Estimates from a network trained on simulations for possibly hypothetical materials

RbNdSe2(0001)/CaPdS2(110) [Cmcm] heterointerface by ML-r²SCAN+rVV10 with HSE06 band edges (remark: 4f levels left out) => valence offset (film less substrate) 0.30 eV
Pnma Ir2Si(100) on I-42m Cu2ZnGeS4(001) by ML-r²SCAN+rVV10 (remark: this method failed a lab check) => work of separation 2.25 J/m²
a-WIrN (atomic ratio W:Ir:N = 44:37:19) by ML-r²SCAN (remark: a learned potential made the glass) => density 16.16 g/cm³
In2 N1 Nb6(311) slab (space group #225) by ML-r²SCAN => work function 3.94 eV
MoC(10-10) deposited on YPtSb(100) by ML-r²SCAN+rVV10 with HSE06 band edges (remark: this method failed a lab check) => electron barrier 0.71 eV
Pb4 Pd1 (space group #68) by ML-PBEsol => resistivity at 300 K 42.9 μΩ cm
monolayer PtSe2 on 1T-TaSe2 by ML-r²SCAN+rVV10 with HSE06 band edges (remark: this method failed a lab check) => electron barrier 0.86 eV
a-Si15.7Ta15.1O69.2 by ML-r²SCAN with HSE06's shift (remark: a learned potential made the glass; this method failed a lab check) => predicted Tauc gap 5.09 eV